# Learned estimates of DFT results for materials that may not exist (not first-principles results)

With ML-r2SCAN, we obtain for CaY$_{3}$Ag$_{2}$Rh$_{3}$ in Cmcm, no. 63 a longitudinal sound speed of 4.15 km/s.
With ML-r2SCAN, we obtain for Sc$_{6}$Na$_{2}$CN in Fm$\bar{3}$m, no. 225 a longitudinal sound speed of 6.73 km/s.